Properties predicted by machine learning for materials that may not exist (not first-principles results)

La10In9Ni14Ag4 (space group Pmmn) / ML-r2SCAN meta-GGA / imaginary part of the interband dielectric function at 1.25 eV 29.8
Cu2NiP8Ir (space group Cmm2) / ML-r2SCAN meta-GGA / root-mean-square Fermi velocity 3.60 ×10⁵ m/s